Surrogate-model predictions for possibly hypothetical materials (not first-principles results)

Formula	Symmetry	Functional	Poisson ratio
Ca8PmY7Zn8Si16	P1, triclinic	ML-DFT-r2SCAN	0.214
Co2Mn2Ge2C	C2/m, monoclinic	ML-DFT-r2SCAN	0.281
Pt5CuIn4	P-3m1, trigonal	ML-DFT-r2SCAN	0.392
MgPt2Ge2	I4/mmm, tetragonal	ML-DFT-r2SCAN	0.437
Sn2GeTe3	Immm, orthorhombic	ML-r²SCAN+rVV10	0.226
Ba2MnCo3Si4	P-4m2, tetragonal	ML-DFT-r2SCAN	0.206
Hf2ZnCo6Ni2Ir3	P-3, trigonal	ML-DFT-r2SCAN	0.343
VCrRhRu	Pmmm	ML-DFT-r2SCAN	0.295
Sr2CrGa3Ge4	P-4m2, tetragonal	ML-DFT-r2SCAN	0.325
Sc8Ni2Rh	C2/m	ML-DFT-r2SCAN	0.328
CaAuGa6	P4/mmm	ML-DFT-r2SCAN	0.388
LaLiCuGa	R3m, rhombohedral	ML-r²SCAN+rVV10	0.301
LaY4N5	Immm	ML-DFT-r2SCAN	0.223
Ba2Au3Sb	Pmm2, orthorhombic	ML-DFT-r2SCAN	0.319
SrNbGa2	Amm2, orthorhombic	ML-DFT-r2SCAN	0.257
Sr3Au2In	P4/mmm	ML-DFT-r2SCAN	0.279
Mg2IrAg	P63/mmc	ML-DFT-r2SCAN	0.358
BaYAgSb2	P4/nmm, tetragonal	ML-r²SCAN+rVV10	0.280
Er4NiIn	F-43m, cubic	ML-DFT-r2SCAN	0.296
Ag2Co2AlS6	C2/m	ML-DFT-r2SCAN	0.356
Y2IrAgGe4	Cm, monoclinic	ML-DFT-r2SCAN	0.335
TiNiIrMg	I-4m2, tetragonal	ML-DFT-r2SCAN	0.304
Mg3Sn2O2	I4/mmm, tetragonal	ML-DFT-r2SCAN	0.313
SrCa8Mg2Ge6Ir8	C2/m	ML-DFT-r2SCAN	0.288
TiRuRhAu	P4mm	ML-DFT-r2SCAN	0.313
GaSnAu2Zr2	P-3m1, trigonal	ML-DFT-r2SCAN	0.369
MgMnB14	Imma, orthorhombic	ML-r²SCAN+rVV10	0.161
AlGeSe	R-3m, rhombohedral	ML-r²SCAN+rVV10	0.238
Hf6PtBi	Pm-3	ML-DFT-r2SCAN	0.289
HfAl3	I4/mmm, tetragonal	ML-DFT-r2SCAN	0.179
Ba4Ga3Ge	Pmm2	ML-DFT-r2SCAN	0.257
Fe3GaO	P63/mmc, hexagonal	ML-DFT-r2SCAN	0.335